ML estimates for materials that may not exist (not simulated directly).

## Cu2O (111)/Ba3P4 (010) interface
ML-r2SCAN+rVV10 results
remark: this method failed a lab check
work of separation: 1.4 J/m²

## P41212 MgAs4(101) on Fm-3m CrN(100)
ML-r2SCAN+rVV10 results
remark: this method failed a lab check
work of separation: 1.0 J/m²

## Cu3Al (100)/AlSe (0001) (P6_3/mmc) interface
ML-r2SCAN+rVV10 results
remark: this method failed a lab check
work of separation: 0.4 J/m²

## NdPt2 (100)/SiGe (110) interface
ML-r2SCAN+rVV10 results
remark: this method failed a lab check
work of separation: 2.8 J/m²

## FeCo (110)/AlN (11-20) interface
ML-r2SCAN+rVV10 results
remark: this method failed a lab check
work of separation: 2.3 J/m²

## Rb2O (110)/CaMg2Bi2 (10-11) interface
ML-r2SCAN+rVV10 results
remark: this method failed a lab check
work of separation: 1.0 J/m²

## P-3m1 NiTe2(0001) on Pm-3m ScPt3(111)
ML-r2SCAN+rVV10 results
remark: this method failed a lab check
work of separation: 2.0 J/m²

## MgS (100)/SrMg2P2 (0001) (P-3m1) interface, lattice match 2
ML-r2SCAN+rVV10 results
remark: this method failed a lab check
work of separation: 0.7 J/m²